formula & symmetry & case & functional & remark & result \\
\hline
Al6In8Sn4As9(10-19) slab & P-3m1 & - & ML-r²SCAN & - & work function φ 4.47 eV \\
Sr2SeBr2 & R-3m & - & ML-r2SCAN+rVV10 & - & effective mass of holes 1.65 m_e \\
Ru(0001) on SrO(001) (rock salt structure) & - & - & ML-r2SCAN+rVV10 with HSE06 band edges & - & n-type Schottky barrier height 2.47 eV \\
BaTiP2O8 & C2/m & - & ML-HSE & - & electronic contribution to the dielectric constant 3.08 \\
amorphous Nd0.9In0.1O1.5 on monolayer WSe2 & - & - & ML-r2SCAN with hybrid band edges & a learned potential made the glass; this method failed a lab check; 4f levels left out & electron injection barrier 2.50 eV \\
Fr2Al2As2O7 & Imm2 & - & ML-r2SCAN+U & - & formation energy per atom -2.35 eV per atom \\
PbHg2F6 & Cmce & - & ML-r²SCAN & - & effective mass of holes 2.89 m_e \\
orthorhombic perovskite YScO3(001)/trigonal SrGeTeO6(0001) heterostructure & - & - & ML-r2SCAN+rVV10 with HSE06 band edges & - & valence band step from SrGeTeO6 to YScO3 1.23 eV \\
SiScOx glass (Si:Sc = 93:7) & - & - & an ML model of a learned potential & - & ρ_mass 2.24 g cm⁻³ \\
GdB2/diamond(111) metal-semiconductor junction & - & - & ML-r²SCAN & - & interface energy per unit area 2.91 J m⁻² \\
Fe–H glass (62 at.% Fe and 38 at.% H, density 1.595 g/cm³) & - & - & ML-r2SCAN+rVV10 & a learned potential made the glass & Young modulus 106 GPa \\
Ta0.6Ti0.17Si0.12Zr0.11Ox glass & - & - & ML-r²SCAN & a learned potential made the glass & DC dielectric constant 17.5 \\
NaBaPdH3 & P63/mmc & - & ML-r²SCAN & without LO-TO splitting & ω_max(Γ) 1545 cm⁻¹ \\
Sc4TiCu5(112) slab & P4/mmm & - & ML-r²SCAN & - & meta-GGA (r2SCAN) adsorption energy for *O -3.20 eV \\
Ni3Mn on an amorphous ZrO2 substrate & - & - & ML-r²SCAN & a learned potential made the glass & unrelaxed work of separation 1.88 J m⁻² \\
Co(0001)/BiOCl(001) interface & - & - & ML-r2SCAN+rVV10 with HSE06 band edges & - & n-type Schottky barrier height -0.11 eV \\
YIrO3 & Pnma & neutral Y-site vacancy (V(Y)), Y-rich & ML-r²SCAN & - & formation energy E_f 8.43 eV \\
Hf6TiP2CN4 & I-4m2 & - & ML-r²SCAN & - & compression modulus 225 GPa \\
amorphous Sb33Zn35Se32 & - & - & ML-r2SCAN+rVV10 & a learned potential made the glass & formation energy per atom -0.32 eV per atom \\
BiTa24Si6Se24 & P4/m & - & ML-r2SCAN+rVV10 & - & compression modulus 42.3 GPa \\
La2ZnUO6 & R-3 & - & ML-HSE & - & electronic contribution to the dielectric constant 4.43 \\
BaIr2S4O17 & C2 & - & ML-r²SCAN & - & formation energy per atom -1.41 eV per atom \\
bilayer Sb2S3 & - & - & ML-r2SCAN+rVV10 & this method failed a lab check & work of separation W_sep 0.291 J m⁻² \\
Sc5Ni4Ru & P4/mmm & - & ML-r²SCAN & - & predicted band gap Eg 0.00 eV \\
Ta0.62Hf0.3Si0.08Ox glass & - & - & ML-r2SCAN+rVV10 & a learned potential made the glass & Young modulus 100 GPa \\
amorphous Nb54Si33P13 oxide & - & - & ML-r2SCAN with HSE06's shift & a learned potential made the glass; this method failed a lab check & predicted band gap energy by the Tauc method 4.40 eV \\
MnHf2Si & P63/mmc & (10-10) surface & an ML model of the study of adsorption in HSE06+D4 (starting from r2SCAN's structures) & - & HSE06-D4 adsorption energy of HCOO -3.82 eV \\
RbNaNpBr6 & P-31c & at 300 K & ML-r2SCAN+rVV10 & - & lattice thermal conductivity κl in the absence of isotopic disorder 0.48 W/(m K) \\
orthorhombic Sc2Se3(001)/monoclinic Ga2O3(100) heterostructure & - & - & ML-r2SCAN+rVV10 with HSE06 band edges & - & valence band step from Ga2O3 to Sc2Se3 3.13 eV \\
Li2Ba2US5 & P31 & - & ML-r2SCAN+rVV10 & without LO-TO splitting & ω_max(Γ) 423 cm⁻¹ \\
CdPtF6 & R-3 & - & ML-r²SCAN & - & effective mass of holes 5.0 m_e \\
ZrTi2Nb3Al3O18(001) slab & P-1 & from the bulk band edges & ML-HSE & - & ionization potential (IP) 8.42 eV \\